Machine-learning estimates, not calculations

estimated r2SCAN+rVV10 predicts that CoAl(110) deposited on In₂O₃(110) (remark: this method failed a lab check: work of separation) has a work of separation of 2.25 J/m².

estimated r2SCAN+rVV10 predicts that RbDyO₂(0001) deposited on Li₂Te(111) has a work of separation of 0.27 J/m².

estimated r2SCAN+rVV10 predicts that YPt₃(100) deposited on Cu₂CdGeSe₄(001) (remark: this method failed a lab check: work of separation) has a work of separation of 1.81 J/m².

estimated r2SCAN+rVV10 predicts that Mo₃Si(110) deposited on ScNi₂(100) has a work of separation of 4.07 J/m².

estimated r2SCAN+rVV10 predicts that TiSi(110) deposited on Nb₃Au(100) has a work of separation of 3.77 J/m².

estimated r2SCAN+rVV10 predicts that P4/nmm AgLaOS(001) on Pm-3m KMgF3(100) has a work of separation of 0.72 J/m².

estimated r2SCAN+rVV10 predicts that Zn(101̄0) deposited on trigonal SiO₂(101̄1) (remark: this method failed a lab check: work of separation) has a work of separation of 1.58 J/m².

estimated r2SCAN+rVV10 predicts that NbPd₃(001) deposited on YZn(100) has a work of separation of 3.49 J/m².

estimated r2SCAN+rVV10 gives R-3m Ca2PI(10-14) on I-42m Cu2WS4(001) a work of separation of 0.32 J/m².

estimated r2SCAN+rVV10 gives WN(101̄0) deposited on hexagonal CdSe(112̄0) (remark: this method failed a lab check: work of separation) a work of separation of 0.37 J/m².

estimated r2SCAN+rVV10 predicts that Al(111) on LiNbO3(11−20) (lithium niobate structure) (remark: this method failed a lab check: a work of adhesion's change between two substrates) has a work of separation of 1.29 J/m².

estimated r2SCAN+rVV10 gives CaZn₂P₂(101̄1) deposited on K₂HgO₂(001) a work of separation of 0.55 J/m².

estimated r2SCAN+rVV10 gives Fm-3m TbTe(100) on Pm-3m Ca3PN(100) (remark: this method failed a lab check: work of separation) a work of separation of 0.97 J/m².

estimated r2SCAN+rVV10 gives SrPd₂(100) deposited on Zr₃Te(100) a work of separation of 2.76 J/m².

estimated r2SCAN+rVV10 predicts that V₅Si₃(101) deposited on PrCd(111) has a work of separation of 2.86 J/m².

estimated r2SCAN+rVV10 predicts that P4/nmm CuMnAs(100) on Fm-3m LaH2(110) has a work of separation of 1.45 J/m².

estimated r2SCAN+rVV10 gives P4/nmm BiOI(001) on P21/c As2S3(010) a work of separation of 0.21 J/m².

estimated r2SCAN+rVV10 gives Ni₂Ge(001) deposited on MoN(112̄0) a work of separation of 3.7 J/m².

estimated r2SCAN+rVV10 gives P63/mmc Ti(10-11) on Fddd InOF(100) (remark: this method failed a lab check: work of separation) a work of separation of 4.29 J/m².

estimated r2SCAN+rVV10 predicts that monoclinic MoO₂(010) deposited on HfS₂(0001) (remark: this method failed a lab check: work of separation) has a work of separation of 0.21 J/m².

estimated r2SCAN+rVV10 gives Sb₂Se₃(100) deposited on NaInS₂(101̄4) a work of separation of 0.29 J/m².

estimated r2SCAN+rVV10 predicts that CrO₂(110) deposited on FeAl₃Si₂(001) has a work of separation of 3.41 J/m².

estimated r2SCAN+rVV10 predicts that Pm-3m TiRe(110) on Pnma SrTa2O6(001) (remark: this method failed a lab check: work of separation) has a work of separation of 2.07 J/m².

estimated r2SCAN+rVV10 predicts that Pd₁₃Te₃(111) deposited on VH₂(111) has a work of separation of 2.35 J/m².

estimated r2SCAN+rVV10 predicts that PaIr₃(111) deposited on Rb₂S(111) (remark: this method failed a lab check: work of separation) has a work of separation of 1.43 J/m².

estimated r2SCAN+rVV10 gives AuSn₄(010) deposited on LiCoO₂(101̄4) (remark: this method failed a lab check: work of separation) a work of separation of 0.88 J/m².

estimated r2SCAN+rVV10 gives NiAs(101̄0) deposited on rhombohedral Ga₂O₃(011̄2) (remark: this method failed a lab check: work of separation) a work of separation of 0.67 J/m².

estimated r2SCAN+rVV10 predicts that Zr₃Te(110) deposited on Zn₂PN₃(100) (remark: this method failed a lab check: work of separation) has a work of separation of 3.02 J/m².

estimated r2SCAN+rVV10 gives P63/mmc Ta3AlC2(0001) on P42/mnm IrO2(100) a work of separation of 5.36 J/m².

estimated r2SCAN+rVV10 predicts that Pm-3m PdCu3(110) on Fm-3m K2S(111) (remark: this method failed a lab check: work of separation) has a work of separation of 0.81 J/m².

estimated r2SCAN+rVV10 predicts that monoclinic MoO₂(100) deposited on YPt₂(111) has a work of separation of 2.85 J/m².

estimated r2SCAN+rVV10 predicts that TbMg(100) deposited on CuInTe₂(001) (remark: this method failed a lab check: work of separation) has a work of separation of 2.42 J/m².